Calculated results with some random noise added

m-hafnium oxide, hafnium–oxygen divacancy (V_Hf–V_O) by approximate HSE (remark: the host may rearrange around v_Hf–v_O(+2); a lower state of v_Hf–v_O(+2) may be missing; the host may rearrange around v_Hf–v_O(+1)) → transition level above valence band (+2/+1) 1.18 eV
HfZrO4 [Pc], Mg on Hf's site next to Ti on Hf's site, an ordered alloy by approximate HSE → transition level above valence band (-2/-3) 4.44 eV